Surrogate-model predictions

film of Pnma Cr3C(010) on P6_3/mmc Zr2InN(0001)
functional: estimated r2SCAN+rVV10
work of interfacial separation: 4.92 J m⁻²